Pnma SrGd$_{2}$O$_{4}$(001) on an I$\bar{4}$2d CuGaS$_{2}$(101) substrate was studied in ML-r²SCAN+rVV10 (remark: this method failed a lab check), where its W$_{sep}$ equals 0.96 J/m².
Fm-3m Al(111) on P-3m1 Ba3MgNb2O9(11-20) was studied in ML-r²SCAN+rVV10 (remark: this method failed a lab check), where its W$_{sep}$ equals 1.10 J/m².